# Surrogate-model predictions for materials that may not exist (not simulated directly)

1. MgSrP3O2N5 (space group P21/c, #14), evaluated at temperature T = 300 K: ML-r2SCAN median group velocity of heat-carrying phonons 3.61 km s⁻¹
2. BaRhSn (space group P213): ML-r2SCAN Poisson's ratio (μ) 0.416
3. EuNaO2 (space group R-3m, #166), evaluated at temperature T = 300 K: ML-r2SCAN ω at 50% κph accumulation 71.8 cm⁻¹
4. Tl2CdBr4 (space group Pbam): ML-r2SCAN+rVV10 shifted to the HSE06 gap Abbe value 15.8
5. Mg15Pd2Sr2 (space group P6/mmm, #191): ML-r2SCAN average speed of sound 3.19 km s⁻¹
6. Ac3Mn2V4Ni6Bi3O26 (space group P-1): ML-r2SCAN+U and HSE06 ionic permittivity 15.3
7. Cu2V3Np3O12 (space group C2/c, #15): ML-r2SCAN+U predicted minimum direct band gap 0.47 eV
8. TiOF2 (space group Pbcm): ML-r2SCAN+rVV10 crystal binding energy relative to isolated atoms 5.96 eV/atom